compound  symmetry  theory  estimated E_gap [eV]
Pa₃UO₈  R3̄m  ML-hybrid DFT (HSE06)  0.00
LiB6C  Cmce  ML-DD-r2SCANH with spin-orbit coupling  3.16
CaGa2Si2O7(OH)2·H2O  Pna21  ML-hybrid DFT (HSE06)  6.12
In3Ga2Fe2BiO12  R3  ML-hybrid DFT (HSE06)  3.40
Ba₁₆GdCdPd₅Pt₆  R3m  ML-hybrid DFT (HSE06)  0.00
LiZr₂RhIrCrSn₂  P3m1  ML-hybrid DFT (HSE06)  0.52
Mn4OF11  P1  ML-hybrid DFT (HSE06)  1.89
Ba₅W₂N₇  P1̄  ML-hybrid DFT (HSE06)  1.72
tetragonal dizinc titanate  -  ML-DD-r2SCANH  4.92
PdSbSe₃  P2₁/m  ML-hybrid DFT (HSE06)  0.00
ZnK₃(SeS)(NO₃)  P3m1  ML-GW (G0W0 from HSE06)  5.33
Ra4Bi2MoSO11  P21/c  ML-hybrid DFT (HSE06)  2.46
Mg₁₇CoO₁₈  P3̄m1  ML-hybrid DFT (HSE06)  4.59
La8Sb6AsP  Fdd2  ML-DD-RSH-CAM with spin-orbit coupling  0.20
MgNi₂S₃  P3̄m1  ML-hybrid DFT (HSE06)  1.76
La₃AsO₃  R3̄  ML-hybrid DFT (HSE06)  1.42
CaFSe  P6₃mc  ML-hybrid DFT (HSE06)  1.83
Ca2CuNiAs2  P-1  ML-hybrid DFT (HSE06)  0.00
NaZrTe₂  P2₁/m  ML-hybrid DFT (HSE06)  0.00
LiCdScF6  P-31c  ML-hybrid DFT (HSE06)  7.70
Mo₂N₃H  C2/m  ML-hybrid DFT (HSE06)  0.00
Ba2La3Ta2AlO13  P-1  ML-hybrid DFT (HSE06)  5.12
Ca₂RuPdH₆  Fm3̄m  ML-hybrid DFT (HSE06)  0.18
Sc₂Al₄Ge₃Br₆  Cm  ML-hybrid DFT (HSE06)  1.05
InGeNbO6  P42nm  ML-hybrid DFT (HSE06)  3.58
FrAuI2  P63/mmc  ML-HSE06+D3  3.57
Ti3Sn4H2Se3O8  P-1  ML-hybrid DFT (HSE06)  1.59
Ba3VZr2O9  P-3m1  ML-hybrid DFT (HSE06)  2.52
CH₃NH₃C₄H₅O₆  P1̄  ML-hybrid DFT (HSE06)  5.96
Ba₂Pd(OH)₆  P2₁/c  ML-hybrid DFT (HSE06)  4.11
BaSc₂Se₂S  P4/mmm  ML-hybrid DFT (HSE06)  0.00
CsSc₉Te₁₂  Cm  ML-hybrid DFT (HSE06)  0.00